Machine-learning estimates, not calculations

According to ML-estimated HSE06, the Cu_i defect with an interstitial Cu atom as its nearest neighbour in monoclinic HfO2 has a binding energy of the +2 complex of 0.14 eV. According to ML-predicted HSE06, Al replacing a Ga atom paired with Hf at a Ga site in wurtzite GaN has a binding energy (positive if they attract) (between neutral defects) of 0.02 eV. According to ML-estimated HSE06, In on Hf's site next to Si on Zr's site in Hf0.5Zr0.5O2 in hafnia's polar orthorhombic form, with Hf and Zr in alternate (001) planes has a Fermi-level-dependent binding energy at the host's own trapped hole's level of 0.43 eV. At the ML-HSE06 level, the 1NN complex of a single Ti atom replacing Zr with substitutional Mn on the Zr site in monoclinic ZrO2 shows a binding energy associated with Mn_Zr(+2) + Ti_Zr(+1) → Mn_Zr–Ti_Zr(+3) of -0.05 eV. According to ML-HSE06, the nearest-neighbour pair of the As_Si substitutional defect and an interstitial K atom in low quartz (SiO2) has a binding energy (positive if they attract) (Fermi level at the valence band's top) of -1.13 eV. According to ML-predicted HSE06, a chromium interstitial next to interstitial nickel in bulk 2H-MoS2 has a binding energy (positive if they attract) (between neutral defects) of 0.32 eV. According to ML-HSE06, the nearest-neighbour pair of substitutional Be on the Zn site and an extra Cr atom between lattice sites in wurtzite ZnO has a binding energy for all-neutral constituents of 0.45 eV.